## FeReRh3Ta2Y4 (100) surface in P42/nnm, No. 134
ML-DFT (r2SCAN) results
work function Φ: 3.52 eV

## ScPd2Zn9 in Pmmn, (001) surface
ML-DFT (r2SCAN) results
work function Φ: 4.25 eV

## Ag2GeK (101) surface in Pnma, No. 62
ML-DFT (r2SCAN) results
work function Φ: 2.47 eV

## InLu2 (21-30) surface in P63/mmc, No. 194
ML-DFT (r2SCAN) results
work function Φ: 3.62 eV

## AlC21CoNiTa36 (110) surface in P-42m, No. 111
ML-DFT (r2SCAN) results
work function Φ: 4.01 eV

## CuCd2Sn in P4/mmm, (112) surface
ML-DFT (r2SCAN) results
work function Φ: 4.16 eV

## AgFe2 (131) surface in Cmcm, No. 63
ML-DFT (r2SCAN) results
work function Φ: 4.45 eV

## AlTc5 (110) surface in Cmmm, No. 65
ML-r²SCAN+rVV10 results
work function Φ: 4.63 eV